Estimated by a model fitted to DFT

Ti₉Se₂(010) [Pbam] covered by YNi₂(100) [Fd3̄m]
functional: surrogate r2SCAN+rVV10
work of separation: 2.7 J/m²

Cu₃NbSe₄(100) [P4̄3m] covered by AgLaOS(001) [P4/nmm]
functional: surrogate r2SCAN+rVV10
work of separation: 1.32 J/m²